crystal; functional; remark; result
In0.1875Al0.375Ga0.4375As/GaAs on GaAs(110); ML-HSE06 with spin–orbit coupling; this method failed a lab check; valence band offset (In₀.₁₈₇₅Al₀.₃₇₅Ga₀.₄₃₇₅As relative to GaAs) -0.11 eV
AlGaSb (Al fraction 0.5625)/CdSeTe (Te fraction 0.0625) interface (substrate: GaSb(110)); ML-HSE06 with spin–orbit coupling; this method failed a lab check; valence band offset (Al₀.₅₆₂₅Ga₀.₄₃₇₅Sb relative to CdSe₀.₉₃₇₅Te₀.₀₆₂₅) 1.24 eV
Ge/Al₀.₅Ga₀.₅As₀.₉₃₇₅P₀.₀₆₂₅ interface (substrate: Ge(110)); ML-HSE06 with spin–orbit coupling; this method failed a lab check; valence band offset (Ge relative to Al₀.₅Ga₀.₅As₀.₉₃₇₅P₀.₀₆₂₅) 0.95 eV
GaAs/GaP interface (substrate: GaAs(001)); ML-HSE06 with spin–orbit coupling; this method failed a lab check; valence band offset (GaAs relative to GaP) 0.28 eV
ZnCdSe (Zn fraction 0.4375)/In₀.₅₆₂₅Al₀.₄₃₇₅As₀.₇₅Sb₀.₂₅ interface (substrate: InP(001)); ML-HSE06 with spin–orbit coupling; this method failed a lab check; valence band offset (Zn₀.₄₃₇₅Cd₀.₅₆₂₅Se relative to In₀.₅₆₂₅Al₀.₄₃₇₅As₀.₇₅Sb₀.₂₅) -1.02 eV
In₀.₅Al₀.₁₂₅Ga₀.₃₇₅As/Zn₀.₁₂₅Mg₀.₈₇₅S₀.₁₂₅Se₀.₈₇₅ interface (substrate: InP(001)); ML-HSE06 with spin–orbit coupling; this method failed a lab check; valence band offset (In₀.₅Al₀.₁₂₅Ga₀.₃₇₅As relative to Zn₀.₁₂₅Mg₀.₈₇₅S₀.₁₂₅Se₀.₈₇₅) 1.69 eV
Si/Al0.3125Ga0.6875As on GaAs(110); ML-HSE06 with spin–orbit coupling; this method failed a lab check; valence band offset (Si relative to Al₀.₃₁₂₅Ga₀.₆₈₇₅As) 0.10 eV
Zn0.625Mg0.375S0.6875Te0.3125/AlAs0.5Sb0.5 on GaAs(001); ML-HSE06 with spin–orbit coupling; this method failed a lab check; valence band offset (Zn₀.₆₂₅Mg₀.₃₇₅S₀.₆₈₇₅Te₀.₃₁₂₅ relative to AlAs₀.₅Sb₀.₅) -1.06 eV
Hg0.3125Mg0.6875Se/In0.5625Al0.4375As on InAs(001); ML-HSE06 with spin–orbit coupling; this method failed a lab check; valence band offset (Hg₀.₃₁₂₅Mg₀.₆₈₇₅Se relative to In₀.₅₆₂₅Al₀.₄₃₇₅As) -0.88 eV
InGaAs (In fraction 0.6875)/AlGaSb (Al fraction 0.0625) interface (substrate: GaSb(001)); ML-HSE06 with spin–orbit coupling; this method failed a lab check; valence band offset (In₀.₆₈₇₅Ga₀.₃₁₂₅As relative to Al₀.₀₆₂₅Ga₀.₉₃₇₅Sb) -0.42 eV
GaSb/AlGaSb (Al fraction 0.4375) interface (substrate: In₀.₃₇₅Al₀.₆₂₅Sb(001)); ML-HSE06 with spin–orbit coupling; this method failed a lab check; valence band offset (GaSb relative to Al₀.₄₃₇₅Ga₀.₅₆₂₅Sb) 0.22 eV
AlGaSb (Al fraction 0.3125)/In₀.₇₅Ga₀.₂₅As₀.₅P₀.₅ interface (substrate: InP(001)); ML-HSE06 with spin–orbit coupling; this method failed a lab check; valence band offset (Al₀.₃₁₂₅Ga₀.₆₈₇₅Sb relative to In₀.₇₅Ga₀.₂₅As₀.₅P₀.₅) 0.91 eV
In₀.₅₆₂₅Al₀.₀₆₂₅Ga₀.₃₇₅As/ZnCdS (Zn fraction 0.0625) interface (substrate: InP(001)); ML-HSE06 with spin–orbit coupling; this method failed a lab check; valence band offset (In₀.₅₆₂₅Al₀.₀₆₂₅Ga₀.₃₇₅As relative to Zn₀.₀₆₂₅Cd₀.₉₃₇₅S) 1.33 eV
InAsP (P fraction 0.5)/In₀.₅Ga₀.₅As₀.₈₁₂₅P₀.₁₈₇₅ interface (substrate: InP(110)); ML-HSE06 with spin–orbit coupling; this method failed a lab check; valence band offset (InAs₀.₅P₀.₅ relative to In₀.₅Ga₀.₅As₀.₈₁₂₅P₀.₁₈₇₅) -0.05 eV
InGaAs (In fraction 0.0625)/AlAsSb (Sb fraction 0.875) interface (substrate: InP(001)); ML-HSE06 with spin–orbit coupling; this method failed a lab check; valence band offset (In₀.₀₆₂₅Ga₀.₉₃₇₅As relative to AlAs₀.₁₂₅Sb₀.₈₇₅) -0.18 eV
InAs0.1875P0.6875Sb0.125/AlSb on In0.25Ga0.75Sb(110); ML-HSE06 with spin–orbit coupling; this method failed a lab check; valence band offset (InAs₀.₁₈₇₅P₀.₆₈₇₅Sb₀.₁₂₅ relative to AlSb) -0.15 eV
CdSeTe (Te fraction 0.875)/Hg₀.₅Mg₀.₅S₀.₂₅Te₀.₇₅ interface (substrate: CdTe(001)); ML-HSE06 with spin–orbit coupling; this method failed a lab check; valence band offset (CdSe₀.₁₂₅Te₀.₈₇₅ relative to Hg₀.₅Mg₀.₅S₀.₂₅Te₀.₇₅) 0.07 eV
In0.125Ga0.875As/In0.875Al0.125As on AlSb(001); ML-HSE06 with spin–orbit coupling; this method failed a lab check; valence band offset (In₀.₁₂₅Ga₀.₈₇₅As relative to In₀.₈₇₅Al₀.₁₂₅As) 0.33 eV
In0.3125Ga0.6875As0.1875Sb0.8125/In0.0625Al0.9375As0.3125Sb0.6875 on GaSb(001); ML-HSE06 with spin–orbit coupling; this method failed a lab check; valence band offset (In₀.₃₁₂₅Ga₀.₆₈₇₅As₀.₁₈₇₅Sb₀.₈₁₂₅ relative to In₀.₀₆₂₅Al₀.₉₃₇₅As₀.₃₁₂₅Sb₀.₆₈₇₅) 0.48 eV
MgTe/CdSe0.1875Te0.8125 on CdTe(001); ML-HSE06 with spin–orbit coupling; this method failed a lab check; valence band offset (MgTe relative to CdSe₀.₁₈₇₅Te₀.₈₁₂₅) -0.59 eV
AlGaSb (Al fraction 0.5625)/Al₀.₆₂₅Ga₀.₃₇₅As₀.₁₂₅Sb₀.₈₇₅ interface (substrate: GaSb(110)); ML-HSE06 with spin–orbit coupling; this method failed a lab check; valence band offset (Al₀.₅₆₂₅Ga₀.₄₃₇₅Sb relative to Al₀.₆₂₅Ga₀.₃₇₅As₀.₁₂₅Sb₀.₈₇₅) 0.10 eV
In₀.₆₈₇₅Ga₀.₃₁₂₅As₀.₅₆₂₅Sb₀.₄₃₇₅/GaAsSb (Sb fraction 0.75) interface (substrate: InP(001)); ML-HSE06 with spin–orbit coupling; this method failed a lab check; valence band offset (In₀.₆₈₇₅Ga₀.₃₁₂₅As₀.₅₆₂₅Sb₀.₄₃₇₅ relative to GaAs₀.₂₅Sb₀.₇₅) -0.06 eV
GaSb/Al0.75Ga0.25As on GaAs(001); ML-HSE06 with spin–orbit coupling; this method failed a lab check; valence band offset (GaSb relative to Al₀.₇₅Ga₀.₂₅As) 1.61 eV
InGaAs (In fraction 0.5625)/InAlAs (In fraction 0.75) interface (substrate: In₀.₈₁₂₅Al₀.₁₈₇₅As(001)); ML-HSE06 with spin–orbit coupling; this method failed a lab check; valence band offset (In₀.₅₆₂₅Ga₀.₄₃₇₅As relative to In₀.₇₅Al₀.₂₅As) 0.19 eV